Q: What does ML-r²SCAN+rVV10 give for Be3Zn6Hg3Se4S8 (space group #4)?
A: The ΔE(VB1–VB2) is 0.004 eV.

Task: estimate the ML-DFT (r2SCAN) result for Cu2GaS3 (space group #36).
Answer: E 76 GPa